Estimates for ideal, clean interfaces

tetragonal zirconium dihydride (101)/hexagonal YGa2(10-11) | surrogate r2SCAN+rVV10 | work of separation: 2 J m⁻²
I4/mcm CuAl2(110) on Fm-3m Rh(100) | surrogate r2SCAN+rVV10 | work of separation: 5.5 J m⁻²
Pm-3n Nb3Sn(100) on P6/mmm NdGa2(0001) | surrogate r2SCAN+rVV10 | work of separation: 3.1 J m⁻²
La(111) on La2SiO5(100) (X1 oxyorthosilicate structure) | surrogate r2SCAN+rVV10 (remark: this method failed a lab check: a work of adhesion's change between two substrates) | work of separation: 1.3 J m⁻²
bcc tantalum(110)/palmierite-type barium orthovanadate (01-12) | surrogate r2SCAN+rVV10 (remark: this method failed a lab check: work of separation) | work of separation: 1.3 J m⁻²
rhombohedral magnesium titanate (0001)/tetragonal Ba2TiSi2O8(100) | surrogate r2SCAN+rVV10 | work of separation: 1.2 J m⁻²
hexagonal strontium(10-11)/fcc cobalt(110) | surrogate r2SCAN+rVV10 | work of separation: 2.1 J m⁻²
CsCl-type YbIn(111)/bcc niobium(100) | surrogate r2SCAN+rVV10 | work of separation: 2.9 J m⁻²
tetragonal dimolybdenum boride (211)/tetragonal lead titanate (100) | surrogate r2SCAN+rVV10 (remark: this method failed a lab check: work of separation) | work of separation: 2.2 J m⁻²
cubic gallium arsenide (111)B/cubic aluminum arsenide (111)B | surrogate r2SCAN+rVV10 | work of separation: 1.6 J m⁻²
PuBr3-type dysprosium chloride (010)/rhombohedral bismuth telluride (0001) | surrogate r2SCAN+rVV10 | work of separation: 0.2 J m⁻²
Al3Sc(111) on La-ended La2SiO5(010) (X1 oxyorthosilicate structure) | surrogate r2SCAN+rVV10 (remark: this method failed a lab check: a work of adhesion's change between two substrates) | work of separation: 1.4 J m⁻²